Learned estimates of DFT results for known or invented materials:

ML-r²SCAN+rVV10 predicts that the ML zirconium trisulfide/tantalum disulfide interface has a unrelaxed work of separation of 0.28 J/m².
ML-r2SCAN gives BeWO4 (No. 63) a static permittivity of 12.3.
ML-HSE06 predicts that Al2Ni4Ge2Te29 (No. 11) has an estimated band gap of 0.00 eV.
ML-r²SCAN and r²SCAN+rVV10 predicts that Ca7Nd4Al14Te29Se5 (No. 160) has a static permittivity of 10.8.
ML-r2SCAN gives PbGe2O6 (No. 136) (at 300 K) an isotopically pure lattice thermal conductivity of 11.8 W/(m K).
ML-r2SCAN predicts that Ce4Hg3S10O2 (R-3m) has a phonon-limited resistivity at 300 K of 137 μΩ cm.
ML-r²SCAN with hybrid band edges gives the Nd0.7Ho0.3O1.5/4H-SiC interface (remark: a learned potential made the glass; this method failed a lab check; 4f levels left out) an electron barrier of -0.24 eV.
ML-r2SCAN predicts that SrY2Zr6N9 (No. 162) has a bulk modulus of 215 GPa.
ML-HSE06 predicts that TiGe2F8 (No. 12) has an estimated band gap of 3.96 eV.
ML-HSE06 predicts that Y3Ga11 (No. 71) has an estimated band gap of 0.00 eV.
ML-HSE06 predicts that the (100) surface of Fe2Mo2O9 (Cmc21) (from the bulk band edges) has an ionization energy of 8.91 eV.
ML-r2SCAN gives Ba2SrLiGaPtS7 (No. 148) (at 300 K) an isotopically pure lattice thermal conductivity of 1.18 W/(m K).
ML-r²SCAN+D3 gives amorphous Se-As-Si (10 at.% As and 10 at.% Si, balance Se) (remark: a learned potential made the glass) a formation energy of -0.08 eV/atom.
ML-HSE06 gives Te vacancy in HgGa2Te4 (I-4) (remark: further charges may be stable) a transition level above valence band (+1/0) of 0.44 eV.
ML-r2SCAN gives Nb3Mo on amorphous Al2O3 (remark: a learned potential made the glass; this method failed a lab check) an effective work function of 3.89 eV.
ML-HSE06 gives HBeGaO3 (No. 160) an estimated band gap of 6.17 eV.